Estimated by a model fitted to DFT

crystal & space group & case & functional & remark & result \\
\hline
2H-WSe2 & P63/mmc & C on W's site next to Ti on W's site & estimated HSE06 & - & neutral complex dissociation energy 0.42 eV \\
4H-SiC & P6$_3$mc & C interstitial complexed with an interstitial vanadium atom & surrogate HSE06 & - & association energy (C$_{i}^{+1}$ + vanadium$_{i}^{+1}$ -> (C$_{i}$–vanadium$_{i}$)$^{+2}$, > 0 is attractive) 2.28 eV \\
β-Ga2O3 & - & Be_Ga-K_i pair & ML-HSE06 & - & binding energy (positive if they attract) (Be_Ga(0) + K_i(+1) → Be_Ga–K_i(+1)) 0.54 eV \\
β-Si3N4 & - & La_Si-Mn_i pair & ML-predicted HSE06 & shallow levels aren't counted & transition level above valence band (+1/0) 2.47 eV \\
alpha-quartz SiO2 & - & 1NN complex of Ba occupying one Si site with N at an interstitial site & estimated HSE06 & - & association energy for Ba_Si(-2) + N_i(-1) → Ba_Si–N_i(-3) -1.16 eV \\
wurtzite GaN & - & Sc on Ga's site next to Ta on Ga's site & ML-HSE06 & shallow levels aren't counted & ε(+2/+1) referenced to the valence band edge 2.44 eV \\
GeO2 & - & interstitially diffusing Mo [+6], rutile & estimated r2SCAN & - & hopping barrier for long-range diffusion 1.74 eV \\
2H-MoS2 & P63/mmc & nearest-neighbor pair of a H atom at an interstitial site and Mg at a Mo site & ML-HSE06 & - & E_B (neutral) 1.78 eV \\
zircon-type HfSiO4 & - & Sn-on-Si substitution adjacent to N occupying one O site & ML-estimated HSE06 & - & binding energy (positive if they attract) (between neutral defects) 0.32 eV \\
bixbyite In2O3 & Ia-3 & Nb at a site normally held by In in the first coordination shell of Al at a site normally held by In & ML-estimated HSE06 & - & energy lowering upon pairing, Al_In(0) + Nb_In(+2) → Al_In–Nb_In(+2) 0.11 eV \\
GaAs & F-43m & -5 state of Li_Ga + V_Ga complex, zinc-blende & ML-r2SCAN & - & energy barrier for diffusion (excluding formation) 1.82 eV \\
bulk hexagonal BN & - & Ni at an interstitial site as a nearest neighbour of the Ag-on-B substitution & ML-estimated HSE06 & - & complex binding energy with E_F at the valence band's top 1.48 eV \\
zircon, ZrSiO4 & - & Nb at a Zr site paired with interstitial Li & ML-estimated HSE06 & - & association energy for Nb_Zr(+1) + Li_i(+1) → Nb_Zr–Li_i(+2) -0.25 eV \\
hexagonal La2O3 & - & Zn at a La site next to a H atom at an interstitial site & estimated HSE06 & - & binding energy (positive if they attract) (Zn_La(0) + H_i(+1) → Zn_La–H_i(+1)) 0.68 eV \\
θ-Al2O3 & C2/m & P at a site normally held by Al next to interstitial Be & ML-HSE06 & - & energy lowering upon pairing, P_Al(0) + Be_i(+2) → P_Al–Be_i(+2) 1.09 eV \\
LiTaO3 & - & interstitial Zr atom with charge +4, rhombohedral & ML-predicted r2SCAN & - & migration energy 3.6 eV \\